Values estimated by a neural network for real and hypothetical materials (not calculations):

ML-RPBE run on BaGeO3 (barium germanate) (C2/c), (10-1) slab finished: adsorption energy of N by RPBE = 2.70 eV
ML-DFT (r2SCAN) run on AuTa4N7 (Pmc2_1) finished: electronic permittivity by r2SCAN = 12.8
ML-r2SCAN+rVV10 with HSE06 band edges run on potassium telluride (110)/cubic lanthanum aluminate (110) finished: valence offset (film less substrate) = 1.90 eV
ML-hybrid DFT (HSE06) run on amorphous As9Sb11S80 (remark: a learned potential made the glass) finished: predicted gap without tail states = 2.42 eV
ML-r2SCAN+U and HSE06 run on Mn2MgO3 (Immm) finished: static dielectric constant = 15.5
ML-r2SCAN+D4 run on MgSe (magnesium selenide) (Cmcm), (010) slab finished: surface energy = 0.39 J/m2
ML-DFT (r2SCAN) run on melt-quenched amorphous Si0.53Al0.35La0.12O1.35N0.277 (remark: a learned potential made the glass) finished: predicted gap with tail states = 3.49 eV
ML-DFT (r2SCAN) run on KLiCr2O7 (P-1) finished: formation energy = -2.02 eV/atom
ML-DFT (r2SCAN) run on Hf3Cu3N (Fd-3m) finished: formation energy = -0.70 eV/atom
ML-DFT (r2SCAN) run on Ga3Cr4Zr2N3 (C2/c) (remark: without LO-TO splitting) finished: highest zone-center phonon frequency = 608 cm-1
an ML model of a learned potential run on amorphous As64Ga36 oxynitride with 10% N finished: density = 3.90 g/cm³
ML-hybrid DFT (HSE06) run on NH4CdBr3 (Pnma) finished: electronic permittivity = 3.33
ML-DFT (r2SCAN) run on La6TaAl2Ga2Ge4 (I-4) finished: mean linear thermal expansion at 300 K = 10.9 ppm/K
ML-r2SCAN+rVV10 with HSE06 band edges run on ruthenium aluminide (100) on a praseodymium aluminate (01-12) substrate (remark: this method failed a lab check; 4f levels left out) finished: electron barrier = 2.70 eV
ML-DFT (r2SCAN) run on MgAl12Ni23Pd (Imm2) finished: plasma frequency = 2.95 eV
ML-r2SCAN+rVV10 run on SrLa2Te4 (I-42d) finished: mean electron effective mass = 0.62 m_e
ML-r2SCAN+rVV10 run on melt-quenched amorphous (Al2O3)0.316(SiO2)0.368(SrO)0.316 (remark: a learned potential made the glass) finished: formation energy = -3.21 eV/atom
ML-r2SCAN with HSE06 band edges run on Ca2GeSiP4 (I-4), Vac_{Ca} center, at the allowed chemical potentials that minimize its formation energy (remark: further charges may be stable) finished: formation energy with Fermi level in mid gap = 1.00 eV
ML-HSE06+SOC run on In0.5625Ga0.4375As0.9375P0.0625/Al0.5Ga0.5As0.25Sb0.75 interface on InP(001) (remark: this method failed a lab check) finished: hole barrier from the first layer into the second = -0.45 eV
ML-DFT (r2SCAN) run on boron arsenide (001) with a TaRu overlayer finished: interface energy = 0.78 J/m²
ML-r2SCAN+rVV10 with HSE06 band edges run on gold(001)/bismite-type bismuth oxide (−101) stack finished: electron barrier = 1.91 eV
ML-HSE06+SOC run on Hg0.125Zn0.6875Cd0.1875S0.3125Se0.6875/AlxGa1−xAs (x = 0.9375) interface on GaAs(110) (remark: this method failed a lab check) finished: electron barrier from the first layer into the second = 0.60 eV
an ML model of a dielectric-dependent hybrid+SOC run on strontium hafnate/BaTixGe1−xO3 (x = 0.25) interface on SrZrO3(001) (remark: this method failed a lab check) finished: hole barrier from the first layer into the second = -0.78 eV
an ML model of a dielectric-dependent hybrid+SOC run on PbSnxTi1−xO3 (x = 0.75)/calcium zirconate interface on SrTiO3(001) (remark: this method failed a lab check) finished: electron barrier from the first layer into the second = 1.89 eV
ML-HSE06+SOC run on ZnS1−xTex (x = 0.4375)/gallium arsenide interface on Ge(110) (remark: this method failed a lab check) finished: electron barrier from the first layer into the second = -0.35 eV
ML-HSE06 with spin-orbit coupling run on Be4SiN4 (P2/m) finished: predicted band gap = 4.73 eV
ML-r2SCAN+rVV10 with HSE06 band edges run on monolayer ZrNCl on Pb(110) (remark: this method failed a lab check) finished: electron barrier = 0.13 eV
ML-r2SCAN with HSE06 band edges run on zinc oxide (0001) with a Ta2Co overlayer (remark: this method failed a lab check) finished: electron barrier = -0.77 eV
ML-r2SCAN+rVV10 run on vanadium(110)/fluorite-type cadmium fluoride (111) stack (remark: this method failed a lab check) finished: work of separation = 2.22 J/m²
ML-r2SCAN+rVV10 with HSE06 band edges run on YMoSe3 (P2/m), F on Se's site (remark: further charges may be stable) finished: transition level above valence band (+1/0) = 0.89 eV
ML-HSE06+SOC run on zinc telluride/GaAs0.125P0.0625Sb0.8125 interface on Cd0.375Mg0.625Se(110) (remark: this method failed a lab check) finished: hole barrier from the first layer into the second = -0.67 eV
ML-DFT (r2SCAN) run on UAl2O6(20-3) surface (C2/m) finished: surface energy = 0.94 J/m2